Learned estimates of DFT results for real and hypothetical materials (not simulated directly)

Calculations on the monolayer phosphorene/Bi(0001) interface with ML-r²SCAN+rVV10 with HSE06 band edges (remark: this method failed a lab check) yield an electron barrier of 0.48 eV.

With ML-r²SCAN+rVV10 with HSE06 band edges, we obtain for the monolayer HfS2/NbC(100) interface (remark: this method failed a lab check) an electron barrier of 0.25 eV.